Calculated results with some random noise added

bixbyite indium oxide, pair made of magnesium substituting for indium and an oxygen monovacancy by approximate DFT-HSE06 => (+2/+1) double donor level above the valence band -0.1 eV
IGZO [#10], pair made of lithium substituting for zinc and lithium substituting for zinc, long-range-ordered alloy by approximate DFT-HSE06 => (−1/−2) double acceptor level above the valence band 1.23 eV
HfO2 [Pca21], La on Hf's site next to Ta on Hf's site by approximate DFT-HSE06 (remark: some electrons of La_Hf–Ta_Hf(-6) may be the host's own; La_Hf–Ta_Hf(-6) may not be converged; some electrons of Ta_Hf(-5) may be the host's own; Ta_Hf(-5) may not be converged) => complex binding energy for La_{Hf}⁻¹ + Ta_{Hf}⁻⁵ ⇌ (La_{Hf}–Ta_{Hf})⁻⁶ (positive means attraction) -0.31 eV
4H-SiC [P63mc], P on Si's site next to interstitial H by approximate DFT-HSE06 => complex binding energy for P_{Si}⁺¹ + H_{i}⁻¹ ⇌ (P_{Si}–H_{i})⁰ (positive means attraction) 0.2 eV
beta-Ga2O3 [C2/m], N on O's site next to Sn on Ga's site by approximate DFT-HSE06 => complex binding energy for N_{O}⁺¹ + Sn_{Ga}⁺¹ ⇌ (N_{O}–Sn_{Ga})⁺² (positive means attraction) -0.84 eV
h-boron nitride, pair made of magnesium substituting for boron and magnesium substituting for boron by approximate DFT-HSE06 (remark: Mg_B–Mg_B(+2) can rearrange into a lower defect; the host may rearrange around Mg_B–Mg_B(+2); Mg_B–Mg_B can rearrange into a lower defect) => complex binding energy for Fermi level at the valence band maximum (positive means attraction) 1.64 eV
MgO [Fm-3m], B on Mg's site next to Ti on Mg's site by approximate DFT-HSE06 (remark: B_Mg–Ti_Mg can rearrange into a lower defect) => complex binding energy for B_{Mg}⁺¹ + Ti_{Mg}⁰ ⇌ (B_{Mg}–Ti_{Mg})⁺¹ (positive means attraction) 0.25 eV
cubic scandium oxide [#206], pair made of aluminum substituting for scandium and zirconium substituting for scandium by approximate DFT-HSE06 => complex binding energy for neutral defects (positive means attraction) 0.22 eV
monoclinic zirconia, pair made of germanium substituting for zirconium and the fluorine interstitial by approximate DFT-HSE06 (remark: Ge_Zr–F_i(+2) can rearrange into a lower defect; Ge_Zr–F_i can rearrange into a lower defect; the host may rearrange around Ge_Zr–F_i(+2)) => (+2/0) transition level above the valence band 0.34 eV
gallium nitride, pair made of lithium substituting for gallium and magnesium substituting for gallium by approximate DFT-HSE06 => (−2/−3) triple acceptor level above the valence band 2.3 eV
zinc-blende SiGe [F-43m], As on Si's site next to Sb on Si's site, an ordered alloy by approximate DFT-HSE06 => (+2/+1) double donor level above the valence band 1.05 eV
iridium, iridium-vacancy-assisted migration of iridium-site copper by approximate DFT-r2SCAN => ΔE_m for 3D migration 1.62 eV
tungsten disulfide [#194], migration of the gallium interstitial, bulk 2H, q = +1 by approximate DFT-r2SCAN (remark: r2SCAN's barrier changed by -0.15 eV from the smaller supercell to the larger, so it may not be converged in the cell's size) => (0 0 1) in-plane migration barrier 1.93 eV
silica [#154], oxygen-vacancy-assisted migration of oxygen-site nitrogen, α-quartz, q = +1 by approximate DFT-r2SCAN (remark: r2SCAN's barrier changed by -0.33 eV from the smaller supercell to the larger, so it may not be converged in the cell's size; In r2SCAN a form with the empty site further from the guest, or the host further rearranged, lies up to 1.1 eV below the lowest compact form; The r2SCAN search in 72 sites also met a path whose top is at only about 3.4 eV) => ΔE_m for 3D migration 4.49 eV
aluminum nitride, migration of the zinc interstitial, q = 0 by approximate DFT-r2SCAN => (0 0 1) in-plane migration barrier 0.4 eV
AlAs [F-43m], Zr migration by the vacancy mechanism, zinc-blende, on Al's site, paired with a vacancy of Al, charge -2 by approximate DFT-HSE06 => ΔE_m for 3D migration 2.33 eV
zinc telluride, migration of the hydrogen interstitial, q = -1 by approximate DFT-HSE06 => ΔE_m for 3D migration 0.88 eV
CuAu-type InGaAs2, pair made of tin substituting for indium and a gallium monovacancy, long-range-ordered alloy by approximate DFT-HSE06 (remark: Sn_In–v_Ga can rearrange into a lower defect) => (−1/−2) double acceptor level above the valence band 0 eV
zinc selenide, pair made of indium substituting for zinc and a zinc monovacancy by approximate DFT-HSE06 => complex binding energy for In_{Zn}⁺¹ + V_{Zn}⁻¹ ⇌ (In_{Zn}–V_{Zn})⁰ (positive means attraction) 0.5 eV
beta-silicon nitride, pair made of magnesium substituting for silicon and titanium substituting for silicon by approximate DFT-HSE06 => complex binding energy for neutral defects (positive means attraction) 0.47 eV
titanium dioxide [#141], migration of the bromine interstitial, anatase, q = +1 by approximate DFT-r2SCAN => ΔE_m for 3D migration 0.75 eV
zircon-type hafnium silicate, pair made of nitrogen substituting for oxygen and an oxygen monovacancy by approximate DFT-HSE06 (remark: the host may rearrange around N_O–v_O(+7); N_O–v_O(+7) may not be converged; the host may rearrange around N_O–v_O(+6); N_O–v_O(+6) may not be converged) => (+7/+6) transition level above the valence band 0.2 eV
C [Fd-3m], As on C's site next to N on C's site by approximate DFT-HSE06 => complex binding energy for neutral defects (positive means attraction) 3.02 eV
silicon, pair made of a substitutional antimony dopant and the hydrogen interstitial by approximate DFT-HSE06 => complex binding energy for neutral defects (positive means attraction) 1.54 eV